To the reader: each result here is what a machine-learned model estimates the named functional would give, not a calculation or measurement. Some random noise has been added.

What does ML-r2SCAN give for the segregation energy (negative when the best interface site is more stable than a site inside the semiconductor) of Cr at an interstitial site sitting between the TiSi film and the SiGe(110) surface (remark: an idealized interface)? about -2.2 eV.
In the case of a single Au interstitial sitting between the Er film and the Si(110) surface (remark: an idealized interface), the segregation energy per atom (most stable interface position minus a position inside the semiconductor) from ML-r2SCAN is about -3.34 eV.
Within the ML-r2SCAN approximation, the interface segregation energy (lowest-energy interface site minus semiconductor bulk site) for the Pt (fcc)/Ge(111) interface with Be on a host lattice site (remark: an idealized interface) takes the value -1.1 eV.
Entry for the a-Ga2O3/Si(100) interface with substitutional Se on the Si site (remark: an idealized interface; a learned potential made the glass): ML-r2SCAN interface segregation energy (lowest-energy interface site minus semiconductor bulk site) = -1.18 eV.
In the case of an interface between La4Rh3 (relaxed from COD 1541074) and Si(111) containing C at an interstitial site (remark: an idealized interface), the bulk-to-interface segregation energy from ML-r2SCAN is about -2.27 eV.
In ML-r2SCAN, the minimum segregation energy (interface minus semiconductor interior, at the most favourable site) associated with an extra F atom between lattice sites located at the Ge(100)/Sc5Pb3 (relaxed from COD 2310215) boundary (remark: an idealized interface) is about -1.83 eV.
The best-site segregation energy that ML-r2SCAN assigns to interstitial Ag in the interfacial region of Fe3Si/Si(111) (remark: an idealized interface) is -1.9 eV.
The ML-r2SCAN result for the energy of segregation (dopant at the optimal interface site minus dopant in the semiconductor) of Ti at an interstitial site in the interfacial region of PdSi/Ge(111) (remark: an idealized interface) is -2.8 eV.
Note that the ML-r2SCAN segregation energy per atom (most stable interface position minus a position inside the semiconductor) for the LaGe/Si(110) heterointerface hosting an extra Nb atom between lattice sites (remark: an idealized interface) is about -2.5 eV.
Estimated segregation energy (dopant energy at the best interface site minus that inside the semiconductor) for a single B atom replacing Ge at the boundary between Ge(111) and a film of Rh2Ge (remark: an idealized interface) (ML-r2SCAN): about -0.4 eV.
